Learned estimates of DFT results for known or invented materials (not simulated directly)

With ML-r²SCAN+rVV10 with HSE06 band edges, we obtain for a H_i center in CaGa2SnO6 (R-3, no. 148) (remark: further charges may be stable) a (0/1+) thermodynamic transition level above the valence band edge of 4.5 eV. Calculations on a v_O center in LaY3O6 (C2, no. 5) with ML-r²SCAN with HSE06 band edges (remark: further charges may be stable) yield a (0/1+) thermodynamic transition level above the valence band edge of 4.2 eV. With ML-DD-RSH-CAM, we obtain for a H_i center in Al2CS (P-4m2, no. 115) (remark: further charges may be stable) a (0/1+) thermodynamic transition level above the valence band edge of 1.3 eV. Calculations on a F_O center in V2O3(SeO4)2 (C2/c, no. 15) with ML-r²SCAN with HSE06 band edges (remark: further charges may be stable) yield a (0/1+) thermodynamic transition level above the valence band edge of 2.3 eV. With ML-HSE06, we obtain for F on O's site in BaSi2O5 (C2/c) (remark: further charges may be stable) a (0/1+) thermodynamic transition level above the valence band edge of 5.2 eV. With ML-HSE06, we obtain for a F_Te center in ZrGeTe4 (Cmc21, no. 36) (remark: further charges may be stable) a (0/1+) thermodynamic transition level above the valence band edge of 0.7 eV. With ML-HSE06, we obtain for a N_O center in Mg3V2O8 (R-3m, no. 166) (remark: further charges may be stable) a (0/1+) thermodynamic transition level above the valence band edge of 1.7 eV. With ML-DD-RSH-CAM, we obtain for O vacancy in SrVO2(TeO3)F (Pbca) (remark: further charges may be stable) a (0/1+) thermodynamic transition level above the valence band edge of 3.7 eV. With ML-HSE06, we obtain for O vacancy in Be3SiO5 (P21) (remark: further charges may be stable) a (0/1+) thermodynamic transition level above the valence band edge of 3.5 eV. With ML-r²SCAN with HSE06 band edges, we obtain for an In_Zn center in La3ZnInS7 (P63, no. 173) (remark: further charges may be stable) a (0/1+) thermodynamic transition level above the valence band edge of 2.2 eV. Calculations on a v_P center in Na5CaTaP4 (Cc, no. 9) with ML-HSE06 (remark: further charges may be stable) yield a (0/1+) thermodynamic transition level above the valence band edge of 1.7 eV. Calculations on a H_i center in Cu3NbS4 (P-43m, no. 215) with ML-r²SCAN with HSE06 band edges (remark: further charges may be stable) yield a (0/1+) thermodynamic transition level above the valence band edge of 1.4 eV. Calculations on a Sr_Pa center in Sr2PaP3 (Fddd, no. 70) with ML-DD-RSH-CAM (remark: further charges may be stable) yield a (0/1+) thermodynamic transition level above the valence band edge of 0.2 eV. Calculations on Al on Zn's site in Cs3ZnH5 (I4/mcm) with ML-DD-RSH-CAM (remark: further charges may be stable) yield a (0/1+) thermodynamic transition level above the valence band edge of 4.2 eV. Calculations on a Mo_Te center in Rh2MoO4(TeO3)2 (P21/c, no. 14) with ML-r²SCAN+rVV10 with HSE06 band edges (remark: further charges may be stable) yield a (0/1+) thermodynamic transition level above the valence band edge of 1.7 eV. Calculations on Li on Pa's site in LiPaUO6 (P-1) with ML-r²SCAN with HSE06 band edges (remark: further charges may be stable) yield a (0/1+) thermodynamic transition level above the valence band edge of 1.1 eV.